Calculated results with some random noise added

When the C–H complex (C_O–Hᵢ) in m-hafnium oxide is calculated with approximate HSE, the binding energy E_b ((C_O-Hᵢ)³⁺ formed from C_O²⁺ + Hᵢ⁺, isolated defects minus complex) is 1.21 eV.
We ran approximate HSE on the S–Si complex (SC–SiC) in 4H-silicon carbide and found that its binding energy E_b (E_F = E_v + E_g/2, isolated defects minus complex) is 0.03 eV.
We ran approximate HSE on the Mg–Si complex (MgAl–SiAl) in θ-alumina and found that its binding energy E_b (n-type limit, E_F = E_c, isolated defects minus complex) is 0.05 eV.
We ran approximate HSE on the Ge–F complex (Ge_Zr–Fᵢ) in m-zirconia (remark: Ge_Zr–F_i can rearrange into a lower defect; F_i can rearrange into a lower defect) and found that its binding energy E_b (n-type limit, E_F = E_c, isolated defects minus complex) is -0.01 eV.